{"formula": "Cmcm ZrSi2(010) on P21/m Bi2In4S9(001)", "xc": "ML-r2SCAN+rVV10 with HSE06 band edges", "remark": "this method failed a lab check", "barrier height Φ_Bn [eV]": 0.32}
{"formula": "LaSe (100) [Fm3̄m] on a 6H SiC (0001)B substrate", "xc": "ML-r2SCAN+rVV10 with HSE06 band edges", "remark": "this method failed a lab check", "barrier height Φ_Bn [eV]": 1.34}
{"formula": "RuAl (100) [Pm3̄m] on a Sm₂O₂S (011̄1) [P3̄m1] substrate", "xc": "ML-r2SCAN+rVV10 with HSE06 band edges", "remark": "this method failed a lab check; 4f levels left out", "barrier height Φ_Bn [eV]": 1.37}
{"formula": "LaSn₃ (110) [Pm3̄m] on a Sr₂TiO₄ (001) [I4/mmm] substrate", "xc": "ML-r2SCAN+rVV10 with HSE06 band edges", "remark": "this method failed a lab check", "barrier height Φ_Bn [eV]": 0.07}